Estimates for ideal, clean interfaces

| compound | method | remark | result |
|---|---|---|---|
| LiF(100) with a ZrRh3(111) overlayer | ML-estimated r²SCAN+rVV10 | this method failed a lab check: work of separation | work of interfacial separation 0.68 J/m² |
| Co2MnSn(110) with a ZrB12(110) overlayer | ML-estimated r²SCAN+rVV10 | - | work of interfacial separation 3.73 J/m² |
| Ti5Si3(10-11) with a Nb2B3(010) overlayer | ML-estimated r²SCAN+rVV10 | - | work of interfacial separation 4.55 J/m² |
| PtS2(0001) with a PbS(100) overlayer | ML-estimated r²SCAN+rVV10 | - | work of interfacial separation 0.38 J/m² |
| Cmcm Fe3Al2Si4(021) on P63/mmc Ti(10-10) | ML-estimated r²SCAN+rVV10 | - | work of interfacial separation 4.57 J/m² |
| Sb(0001) on B-ended ScB2(0001) (aluminium diboride structure) | ML-estimated r²SCAN+rVV10 | this method has passed no lab check, and failed one on pairs that react | work of separation (WoS) 1.44 J/m² |
| CuGaSe2(101) with a BaAg2(011) overlayer | ML-estimated r²SCAN+rVV10 | this method failed a lab check: work of separation | work of interfacial separation 1.24 J/m² |
| YbSi2(11-20) with a Sn(101) overlayer | ML-estimated r²SCAN+rVV10 | - | work of interfacial separation 1.14 J/m² |
| MgF2(110) with a K(110) overlayer | ML-estimated r²SCAN+rVV10 | this method failed a lab check: work of separation | work of interfacial separation 0.53 J/m² |
| P42/mnm Ti2N(210) on F-43m CuCl(110) | ML-estimated r²SCAN+rVV10 | this method failed a lab check: work of separation | work of interfacial separation 2.31 J/m² |
| Cu2ZnSnS4(100) with a Nb3Au(110) overlayer | ML-estimated r²SCAN+rVV10 | this method failed a lab check: work of separation | work of interfacial separation 2.91 J/m² |
| ZrGe2(010) with a LaRh2(111) overlayer | ML-estimated r²SCAN+rVV10 | - | work of interfacial separation 3.08 J/m² |
| TiGa3(001) with an YRh2(100) overlayer | ML-estimated r²SCAN+rVV10 | - | work of interfacial separation 3.98 J/m² |
| Im-3m Ta(110) on Pa-3 CuS2(110) | ML-estimated r²SCAN+rVV10 | - | work of interfacial separation 4.31 J/m² |
| CoAl(110)/HfO2(−111) (baddeleyite type) interface | ML-estimated r²SCAN+rVV10 | this method failed a lab check: a work of adhesion's change between two substrates | work of separation (WoS) 1.25 J/m² |
| tetragonal BaTiO3(110) with a LiBr(110) overlayer | ML-estimated r²SCAN+rVV10 | - | work of interfacial separation 1.17 J/m² |
| Pd(111)/rock salt-structured TaC(110) interface | ML-estimated r²SCAN+rVV10 | this method has passed no lab check, and failed one on pairs that react | work of separation (WoS) 4.47 J/m² |
| I4/mcm Ta2Ni(110) on Im-3m Li(111) | ML-estimated r²SCAN+rVV10 | - | work of interfacial separation 2.82 J/m² |
| CuGaS2(110) with a KLaO2(0001) overlayer | ML-estimated r²SCAN+rVV10 | - | work of interfacial separation 0.25 J/m² |
| Ti3Al(10-10) with a TbZn(100) overlayer | ML-estimated r²SCAN+rVV10 | - | work of interfacial separation 3.17 J/m² |
| ThNi2(10-10) with a FePt(001) overlayer | ML-estimated r²SCAN+rVV10 | - | work of interfacial separation 4.66 J/m² |
| CaTiO3(100) with a Mg(0001) overlayer | ML-estimated r²SCAN+rVV10 | this method failed a lab check: work of separation | work of interfacial separation 1.02 J/m² |
| Pm-3m VIr3(100) on Pnma SrRuO3(100) | ML-estimated r²SCAN+rVV10 | - | work of interfacial separation 3.27 J/m² |
| Ba2PCl(10-14) with a CdTe(100) overlayer | ML-estimated r²SCAN+rVV10 | - | work of interfacial separation 0.74 J/m² |